- Fm-3m TiN(100) on Fm-3m Co2MnSi(211), fit 3: ML-r2SCAN+rVV10 (remark: this method failed a lab check) ideal work of separation (W_sep) 2.99 J/m2
- Hf3Si2(100) (P4/mbm) on a SrF2(111) (Fm-3m) substrate: ML-r2SCAN+rVV10 (remark: this method failed a lab check) ideal work of separation (W_sep) 0.96 J/m2
- R-3m NaTmS2(10-14) on I-42d ZnGeAs2(110), fit 2: ML-r2SCAN+rVV10 (remark: this method failed a lab check) ideal work of separation (W_sep) 0.55 J/m2
- LiTl(100) (Pm-3m) on a CuAl2(211) (I4/mcm) substrate: ML-r2SCAN+rVV10 (remark: this method failed a lab check) ideal work of separation (W_sep) 1.62 J/m2
- TiAl3(101) (I4/mmm) on a PtP2(100) (Pa-3) substrate: ML-r2SCAN+rVV10 (remark: this method failed a lab check) ideal work of separation (W_sep) 3.16 J/m2
- WSi2(110) (I4/mmm) on a BaH2(100) (Pnma) substrate: ML-r2SCAN+rVV10 (remark: this method failed a lab check) ideal work of separation (W_sep) 1.61 J/m2
- InI(001) (Cmcm) on an AlSb(110) (F-43m) substrate: ML-r2SCAN+rVV10 (remark: this method failed a lab check) ideal work of separation (W_sep) 0.55 J/m2
- NaO(10-10) (P-62m) on a HfO2(111) (Fm-3m) substrate: ML-r2SCAN+rVV10 (remark: this method failed a lab check) ideal work of separation (W_sep) 1.35 J/m2